# Approximate values from a learned model for possibly hypothetical materials (not simulated directly)

Formula  Symmetry  Case  Theory  Remark  Result
BaHfN<sub>2</sub>  P4/nmm  Ba-site vacancy (V<sub>Ba</sub>), in the growth that favours it most  ML-r²SCAN with HSE06 band edges  further charges may be stable  defect formation energy at mid-gap 3.09 eV
Ba2Zr4O9F2  C2/m  O vacancy, in the growth that favours it most  ML-r²SCAN with HSE06 band edges  further charges may be stable  defect formation energy at mid-gap -1.41 eV
BaGeTeO6  P312  interstitial H, in the growth that favours it most  ML-r²SCAN with HSE06 band edges  further charges may be stable  defect formation energy at mid-gap 0.27 eV
Y4Fe2O9  P21/c  O vacancy, in the growth that favours it most  ML-r²SCAN with HSE06 band edges  further charges may be stable  defect formation energy at mid-gap 0.47 eV
Bi<sub>2</sub>Ti<sub>2</sub>O<sub>7</sub>  C2/m  As replacing O (As<sub>O</sub>), in the growth that favours it most  ML-r²SCAN with HSE06 band edges  further charges may be stable  defect formation energy at mid-gap 2.86 eV
ScVO<sub>4</sub>  Cmcm  H in an interstitial position (H<sub>i</sub>), in the growth that favours it most  ML-r²SCAN with HSE06 band edges  further charges may be stable  defect formation energy at mid-gap -0.13 eV
SiC  P6<sub>3</sub>mc  Sn replacing Si (Sn<sub>Si</sub>), in the growth that favours it most  ML-r²SCAN with HSE06 band edges  further charges may be stable  defect formation energy at mid-gap 2.46 eV
Bi2O2S  I4/mmm  interstitial H  an ML model of the study of a defect (r²SCAN, against HSE06's band edges)  further charges may be stable  ΔH<sub>f</sub> of the defect at E<sub>F</sub> = E<sub>VBM</sub> + E<sub>g</sub>/2 in its most favorable growth limit 0.60 eV
CsHgBi  Cmcm  Pb replacing Bi (Pb<sub>Bi</sub>), in the growth that favours it most  ML-r²SCAN+rVV10 with HSE06 band edges  further charges may be stable  defect formation energy at mid-gap 0.39 eV
BaZnGaF7  P21/c  Si on Ga's site, in the growth that favours it most  ML-r²SCAN with HSE06 band edges  further charges may be stable  defect formation energy at mid-gap -0.51 eV
MgCd<sub>2</sub>ZnTe<sub>4</sub>  I-4  H in an interstitial position (H<sub>i</sub>), in the growth that favours it most  ML-r²SCAN+rVV10 with HSE06 band edges  further charges may be stable  defect formation energy at mid-gap 2.04 eV
Y<sub>4</sub>Hf<sub>3</sub>O<sub>12</sub>  P-1  Dy replacing Hf (Dy<sub>Hf</sub>), in the growth that favours it most  ML-r²SCAN with HSE06 band edges  further charges may be stable  defect formation energy at mid-gap -0.44 eV
AgInTe2  I-42d  interstitial H, in the growth that favours it most  ML-r²SCAN+rVV10 with HSE06 band edges  further charges may be stable  defect formation energy at mid-gap 1.74 eV
RbCsPbSnBr<sub>2</sub>Cl<sub>4</sub>  P-1  S replacing Cl (S<sub>Cl</sub>)  an ML model of the study of a defect (r²SCAN+rVV10, against HSE06's band edges, with one trapped carrier's self-interaction removed)  further charges may be stable  ΔH<sub>f</sub> of the defect at E<sub>F</sub> = E<sub>VBM</sub> + E<sub>g</sub>/2 in its most favorable growth limit 0.01 eV
ZnIn<sub>2</sub>O<sub>4</sub>  Fd-3m  F replacing O (F<sub>O</sub>), in the growth that favours it most  ML-r²SCAN with HSE06 band edges  further charges may be stable  defect formation energy at mid-gap -1.33 eV
CaAg2SnSe4  I-4  Ag vacancy, in the growth that favours it most  ML-r²SCAN with HSE06 band edges  further charges may be stable  defect formation energy at mid-gap 0.32 eV